# A fitted model's guesses for possibly hypothetical materials (not simulated directly)

At the ML-r2SCAN+rVV10 with HSE06 band edges level, Ag(111)/orthorhombic perovskite-type CaZrO3(001) shows a barrier height ΦBn of 2.10 eV.
At the ML-r2SCAN+rVV10 with HSE06 band edges level, TiAl(101)/bixbyite-type Y2O3(110) shows a barrier height ΦBn of 1.52 eV.
According to ML-r2SCAN+rVV10 with HSE06 band edges, Ta(110)/Si3N4(0001) (β-silicon nitride type) has a barrier height ΦBn of 3.46 eV.
At the ML-r2SCAN+rVV10 with HSE06 band edges level, Ir(111)/β-YF3-type YF3(001) shows a barrier height ΦBn of 5.06 eV.
According to ML-r2SCAN+rVV10 with HSE06 band edges, Bi(0001)/fluorite-type BaF2(111) has a barrier height ΦBn of 3.86 eV.
According to ML-r2SCAN+rVV10 with HSE06 band edges, W(110)/wurtzite-type GaN(11−20) has a barrier height ΦBn of 0.98 eV.
At the ML-r2SCAN+rVV10 with HSE06 band edges level, Ni(001)/lithium metasilicate-type Li2SiO3(100) shows a barrier height ΦBn of 3.04 eV.
According to ML-r2SCAN+rVV10 with HSE06 band edges, Ti(0001) on CdF2(111) (fluorite structure) has a barrier height ΦBn of 0.24 eV.
At the ML-r2SCAN+rVV10 with HSE06 band edges level, Ba(110) on NaF(001) (rock salt structure) shows a barrier height ΦBn of 1.44 eV.
At the ML-r2SCAN+rVV10 with HSE06 band edges level, Au(111)/Mg-ended cubic perovskite-type KMgF3(001) shows a barrier height ΦBn of 5.48 eV.
According to ML-r2SCAN+rVV10 with HSE06 band edges, Cu(111)/fluorite-type ThO2(110) has a barrier height ΦBn of 3.35 eV.
At the ML-r2SCAN+rVV10 with HSE06 band edges level, Rh(111)/ilmenite-type MgTiO3(0001) shows a barrier height ΦBn of 2.28 eV.
According to ML-r2SCAN+rVV10 with HSE06 band edges, Ag(111) on PbWO4(001) (scheelite structure) has a barrier height ΦBn of 1.20 eV.
According to ML-r2SCAN+rVV10 with HSE06 band edges, Cu3Au(111)/B-type pentoxide-type Ta2O5(110) has a barrier height ΦBn of 2.00 eV.
At the ML-r2SCAN+rVV10 with HSE06 band edges level, Pd(111)/X2 oxyorthosilicate-type Y2SiO5(001) shows a barrier height ΦBn of 4.02 eV.
At the ML-r2SCAN+rVV10 with HSE06 band edges level, Sn(100)/delafossite-type CuAlO2(01−12) shows a barrier height ΦBn of 1.56 eV.